BiRhRuGa in No. 47; ML-DFT-r2SCAN; plasma frequency: 4.72 eV